Estimated by a model fitted to DFT

ML-predicted r2SCAN predicts that interstitial Pd diffusion in wurtzite BeO (1+ charge state) has a migration barrier of 0.93 eV. surrogate HSE06 gives I migration by the interstitial mechanism in GaSb [F-43m] (zinc-blende, charge -1) a migration barrier of 1.02 eV. ML-predicted r2SCAN gives interstitial He diffusion in β-Ga₂O₃ (2+ charge state) a migration barrier of 0.77 eV. surrogate r2SCAN predicts that interstitial Ni diffusion in Ge (2+ charge state) has a migration barrier of 0.45 eV. ML-estimated HSE06 gives interstitial In diffusion in polar orthorhombic HfO₂ (3+ charge state) a migration barrier of 2.1 eV. estimated r2SCAN gives Mo migration by the interstitial mechanism in HfSiO4 [I41/amd] (zircon-type, charge +3) a migration barrier of 1.26 eV. ML-r2SCAN predicts that interstitial Mo diffusion in AlAs (2+ charge state) has a migration barrier of 1.38 eV. estimated r2SCAN predicts that interstitial Se diffusion in zinc-blende ZnS (neutral charge state) has a migration barrier of 0.73 eV. surrogate HSE06 gives interstitial Ag diffusion in zircon-type ZrSiO₄ (neutral charge state) a migration barrier of 0.07 eV. ML-predicted HSE06 gives Cr migration by the interstitial mechanism in CaF2 [Fm-3m] (fluorite-type, charge 0) a migration barrier of 1.23 eV. ML-HSE06 gives interstitial Br diffusion in bulk 2H-WSe₂ (1- charge state) a migration barrier of 1.16 eV. ML-r2SCAN predicts that vacancy-mediated S diffusion on the C sublattice in 3C-SiC (neutral charge state) has a migration barrier of 4.14 eV. ML-estimated HSE06 gives interstitial W diffusion in InP (6+ charge state) a migration barrier of 2.66 eV. surrogate r2SCAN gives vacancy-mediated Ti diffusion on the Zn sublattice in ZnSe (1- charge state) a migration barrier of 1.57 eV. ML-estimated HSE06 gives Cl migration by the interstitial mechanism in Y2O3 [Ia-3] (bixbyite, charge -1) a migration barrier of 1.62 eV. estimated HSE06 predicts that vacancy-mediated N diffusion on the O sublattice in monoclinic ZrO₂ (3+ charge state) has a migration barrier of 1.97 eV. ML-estimated r2SCAN gives Mn migration by the interstitial mechanism in TiO2 [I41/amd] (anatase, charge +1) a migration barrier of 1.04 eV. ML-predicted r2SCAN gives vacancy-mediated Hf diffusion on the Al sublattice in AlN (2- charge state) a migration barrier of 2.81 eV. ML-HSE06 gives interstitial Zr diffusion in CdTe (2+ charge state) a migration barrier of 1.25 eV. surrogate r2SCAN predicts that vacancy-mediated As diffusion on the Si sublattice in Si (2+ charge state) has a migration barrier of 1.5 eV. ML-predicted r2SCAN gives Mn migration by the interstitial mechanism in In2O3 [Ia-3] (bixbyite, charge +1) a migration barrier of 0.74 eV. ML-predicted HSE06 predicts that vacancy-mediated Cu diffusion on the Zn sublattice in ZnO (1- charge state) has a migration barrier of 1.26 eV. surrogate r2SCAN predicts that interstitial Hf diffusion in corundum Al₂O₃ (neutral charge state) has a migration barrier of 2.25 eV. estimated r2SCAN predicts that Cu migration by the vacancy mechanism in NiSi [Pnma] (orthorhombic, on Si's site, paired with a vacancy of Si) has a migration barrier of 1.62 eV. surrogate HSE06 gives interstitial Bi diffusion in ordered ferroelectric ZrHfO₄ (5+ charge state) a migration barrier of 2.67 eV. ML-estimated r2SCAN gives vacancy-mediated Nb diffusion on the Mg sublattice in MgO (2- charge state) a migration barrier of 2.85 eV. ML-r2SCAN gives W migration by the vacancy mechanism in Sc2O3 [Ia-3] (bixbyite, on Sc's site, paired with a vacancy of Sc, charge 0) a migration barrier of 3.35 eV. ML-predicted r2SCAN gives Mn migration by the vacancy mechanism in TiN [Fm-3m] (rock-salt, on N's site, paired with a vacancy of N) a migration barrier of 3.63 eV. ML-predicted r2SCAN gives Ge migration by the interstitial mechanism in GaP [F-43m] (zinc-blende, charge +4) a migration barrier of 1.94 eV. surrogate r2SCAN predicts that interstitial Pt diffusion in rutile SnO₂ (1+ charge state) has a migration barrier of 0.65 eV. estimated HSE06 predicts that interstitial Re diffusion in diamond-cubic C (neutral charge state) has a migration barrier of 2.95 eV. surrogate r2SCAN gives interstitial C diffusion in ordered zinc-blende SiGe (2- charge state) a migration barrier of 0.76 eV.